A machine-learned model estimated all of the following values to approximate the stated functional; they are not calculations or measurements. Some random noise has been added.

For an interstitial vanadium atom located at the Si(100)/a-Sc0.9Al0.1O1.5 boundary (remark: an idealized interface; a learned potential made the glass), the estimated r2SCAN meta-GGA interface segregation energy (referenced to the dopant inside the semiconductor, negative if the best interface site attracts it) is -1.4 eV.
Note that the estimated HSE06 hybrid DFT binding energy (positive if they attract) (between neutral defects) for an oxygen vacancy neighboring cobalt in an interstitial position (V_O–Co_i) in Si2N2O (No. 36) is 3.5 eV.
Method: estimated r2SCAN meta-GGA; property: segregation energy per atom (most stable interface position minus a position inside the semiconductor); structure: the zinc-on-Si substitution located at the SiGe(100)/Pt3Si boundary (remark: an idealized interface); value: about -0.9 eV.
Next is Er3Si5 on Ge(110) with substitutional sulfur at the interface (remark: an idealized interface), where estimated r2SCAN meta-GGA puts the segregation energy at -3.99 eV.
Our estimated r2SCAN meta-GGA estimate of the work of separation (relaxed, with the impurity staying on whichever surface gives the lower energy) for Au(111) on TaSi2(11-21) (C40 structure) with hydrogen at an areal density of 13.0 nm^-2 between them (remark: not checked against measurements) is 0.9 J/m2.
The value we adopt for the estimated HSE06 hybrid DFT E_bind for neutral defects (positive if bound) of Ge on Zn's site next to interstitial Al in wurtzite ZnO (P63mc) is -0.8 eV.
The entry for the W_i defect at the buried interface of a-Hf0.5Zr0.5O1.45N0.36-covered Si(100) (remark: an idealized interface; a learned potential made the glass) records the estimated r2SCAN meta-GGA segregation energy (dopant energy at the best interface site minus that inside the semiconductor) as -0.8 eV.
The estimated r²SCAN+rVV10 prediction for the film-substrate work of separation (including relaxation, with the impurity remaining on the surface where it is more stable) of a film of CoAl(110) on TiO2(101) (rutile structure) with silicon at 0.61 monolayer coverage at the interface (remark: this method failed a lab check: a work of adhesion's change between two substrates) is 1.5 J/m2.
The estimated r2SCAN meta-GGA result for the segregation energy (negative when the best interface site is more stable than a site inside the semiconductor) of sulfur on a host lattice site placed at the ScB2 (relaxed from COD 1510831)-on-Si(100) interface (remark: an idealized interface) is -3.1 eV.
If you need the segregation energy for the tin-on-Si substitution at the interface of Si(100) with an overlayer of PtGe2 (remark: an idealized interface), estimated r2SCAN meta-GGA gives about -0.2 eV.
Note that the estimated r2SCAN meta-GGA segregation energy for the Al/SiGe(100) heterointerface hosting a substitutional bismuth atom (remark: an idealized interface) is about -1.0 eV.
Method: estimated r²SCAN+rVV10; property: work of separation; structure: Mg(0001) deposited over manganese at an areal density of 5.1 nm^-2 on LiF(110) (rock salt structure) (remark: this method failed a lab check: a work of adhesion's change between two substrates); value: about 0.9 J/m2.
Estimated dopant segregation energy (positive if the dopant prefers the semiconductor interior to every interface site) for a single sulfur atom replacing Ge where YPb3 (relaxed from COD 1522335) meets Ge(100) (remark: an idealized interface) (estimated r2SCAN meta-GGA): -2.8 eV.
Next is Al(001)/Al-terminated AlB2(0001) (aluminium diboride structure) with 6.4 titanium atoms per square nanometre between film and substrate (remark: this method has passed no lab check, and failed one on pairs that react), where estimated r²SCAN+rVV10 puts the relaxed film-substrate work of separation at 2.7 J/m2.
Question: For Si on Se's site next to interstitial B in 2H-WSe2 (P63/mmc), what is the pairing energy for neutral pair from neutral constituents (isolated defects minus complex) in estimated HSE06 hybrid DFT? Answer: about 1.5 eV.
For the work of separation after relaxation for PbO(001) (litharge structure) coated with Ru(0001), with 10.5 atoms of sulfur per square nanometre at the boundary (remark: this method failed a lab check: a work of adhesion's change between two substrates), the estimated r²SCAN+rVV10 value is 0.4 J/m2.
